ML-r2SCANh gives trigonal PbBe$_{15}$O$_{16}$ in P3 a static permittivity of 12. ML-r2SCAN+rVV10 and HSE06 predicts that BaCaGa2Sb4Se2 in P-1 has a static permittivity of 16. ML-r²SCAN predicts that orthorhombic MgGaF$_{5}$·2H$_{2}$O in Imma has a static permittivity of 5.8. ML-r2SCAN+U and HSE06 predicts that monoclinic CoMoF$_{5}$ in C2/c has a static permittivity of 5.7. ML-r²SCAN predicts that Sc2Hf2O7 in Cmc21 has a static permittivity of 20. ML-r2SCAN+U and HSE06 gives tetragonal LiNiAsO$_{4}$ in P4$_{1}$22 a static permittivity of 8. ML-r2SCAN and HSE06 gives orthorhombic LiMgPO$_{4}$ in Cmcm a static permittivity of 8. ML-r²SCAN predicts that SnSO3 in Pnma has a static permittivity of 32. ML-r²SCAN gives tetragonal NiMg$_{2}$Hf$_{2}$O$_{7}$ in I4/mmm a static permittivity of 28. ML-r²SCAN predicts that orthorhombic CaGd$_{2}$MgAlSi$_{3}$O$_{11}$N in F222 has a static permittivity of 13. ML-r²SCAN predicts that trigonal Li$_{14}$As$_{2}$O$_{3}$N$_{6}$ in P$\bar{3}$ has a static permittivity of 9. ML-r²SCAN gives rhombohedral Tl$_{3}$GdI$_{6}$ in R$\bar{3}$ a static permittivity of 12. ML-r²SCAN gives triclinic RbNiF$_{3}$ in P$\bar{1}$ a static permittivity of 6.1. ML-r²SCAN predicts that tetragonal ScBi$_{2}$O$_{4}$I in P4/mmm has a static permittivity of 30. ML-r2SCAN and r2SCAN+rVV10 predicts that orthorhombic ZnInAsTe in Pmn2$_{1}$ has a static permittivity of 13. ML-r2SCAN+U and HSE06 gives orthorhombic Y$_{3}$Nb$_{3}$Pb$_{2}$O$_{14}$ in C222$_{1}$ a static permittivity of 62. ML-r2SCAN and HSE06 predicts that triclinic Ag$_{2}$SrZr$_{2}$F$_{14}$ in P$\bar{1}$ has a static permittivity of 9. ML-r2SCAN and HSE06 predicts that orthorhombic P$_{2}$H$_{4}$C$_{2}$BrNO$_{3}$ in P2$_{1}$2$_{1}$2$_{1}$ has a static permittivity of 4.3. ML-r2SCAN and HSE06 predicts that Sn2H3Cl in P-3m1 has a static permittivity of 21. ML-r²SCAN gives potassium lutetium fluoride (KLuF4) in P21/c a static permittivity of 7. ML-r2SCANh gives tetragonal NaYb$_{2}$Al$_{2}$AgO$_{7}$ in I$\bar{4}$2m a static permittivity of 14. ML-r2SCAN+U gives rhombohedral Pb$_{4}$NiO$_{6}$ in R$\bar{3}$c a static permittivity of 25. ML-r2SCAN and r2SCAN+rVV10 gives triclinic ZnInCl$_{3}$ in P1 a static permittivity of 16. ML-r²SCAN gives orthorhombic SrSc$_{2}$S$_{4}$ in Pnma a static permittivity of 17.